Estimates for ideal, clean interfaces

Q: What does ML-r2SCAN+rVV10 give for an Al (110)/Ca3VN3 (001) stack (remark: this method failed a lab check: work of separation)?
A: The separation work is 1.5 J/m2.

Task: estimate the ML-r2SCAN+rVV10 result for a Ta (111)/InP (111)B stack (remark: this method failed a lab check: work of separation).
Answer: separation work 3.8 J/m2

Task: estimate the ML-r2SCAN+rVV10 result for a NbSi2 (0001)/SnO2 (100) stack (remark: this method failed a lab check: work of separation).
Answer: separation work 2.2 J/m2

Task: estimate the ML-r2SCAN+rVV10 result for an YGe (001)/Li2S (110) stack (remark: this method failed a lab check: work of separation).
Answer: separation work 1 J/m2